According to ML-r2SCAN with HSE06 band edges, ZrNi3 on a silicon (001) substrate (remark: this method failed a lab check) has an electron barrier of 0.40 eV.
According to ML-r2SCAN with HSE06 band edges, Rh2Sb on a 4H-SiC (0001) substrate (remark: this method failed a lab check) has an electron barrier of 1.37 eV.
At the ML-r2SCAN with HSE06 band edges level, trinickel boride on a H-terminated diamond (110) substrate (remark: this method failed a lab check) shows an electron barrier of 4.85 eV.
According to ML-r2SCAN with HSE06 band edges, WGe2 on SiGe(110) (remark: this method failed a lab check) has an electron barrier of 0.72 eV.
According to ML-r2SCAN with HSE06 band edges, Ta2C on AlN(10-10) (remark: this method failed a lab check) has an electron barrier of 2.54 eV.
At the ML-r2SCAN with HSE06 band edges level, Co2Si on 3C-SiC(110) (remark: this method failed a lab check) shows an electron barrier of 0.56 eV.
At the ML-r2SCAN with HSE06 band edges level, α-FeSi2 on a 4H-SiC (000-1) substrate (remark: this method failed a lab check) shows an electron barrier of 1.08 eV.
At the ML-r2SCAN with HSE06 band edges level, C49-TiSi2 on AlN(10-10) (remark: this method failed a lab check) shows an electron barrier of 2.31 eV.
According to ML-r2SCAN with HSE06 band edges, AuGa on a SiGe (110) substrate (remark: this method failed a lab check) has an electron barrier of 0.87 eV.
According to ML-r2SCAN with HSE06 band edges, W on GaN(0001) (remark: this method failed a lab check) has an electron barrier of 0.72 eV.
According to ML-r2SCAN with HSE06 band edges, Ca2In on a silicon (001) substrate, with interfacial Ge (remark: this method failed a lab check) has an electron barrier of 0.29 eV.
At the ML-r2SCAN with HSE06 band edges level, yttrium monotelluride on an aluminum nitride (10-10) substrate (remark: this method failed a lab check) shows an electron barrier of 2.04 eV.
At the ML-r2SCAN with HSE06 band edges level, Ti3Ir on an indium phosphide (001) substrate (remark: this method failed a lab check) shows an electron barrier of 0.33 eV.
At the ML-r2SCAN with HSE06 band edges level, erbium bismuthide on a c-BN (001) substrate (remark: this method failed a lab check; 4f levels left out) shows an electron barrier of 3.42 eV.
At the ML-r2SCAN with HSE06 band edges level, Nb3Ga2 on a 6H-SiC (0001) substrate (remark: this method failed a lab check) shows an electron barrier of 0.87 eV.
According to ML-r2SCAN with HSE06 band edges, thallium on a β-Ga2O3 (001) substrate (remark: this method failed a lab check) has an electron barrier of 0.82 eV.